Estimates for ideal, clean interfaces

Calculations on P-421c Pd4Se(100) on Cmcm ScGe2(001) with ML-estimated r2SCAN+rVV10 yield a work of separation of 3.61 J/m².